According to ML-DFT (r2SCAN), monoclinic Cu2ZnSiTe2Se2 [No. 5] has an isotopically pure average lattice thermal conductivity at 300 K (r2SCAN, BTE) of 6 W/m-K.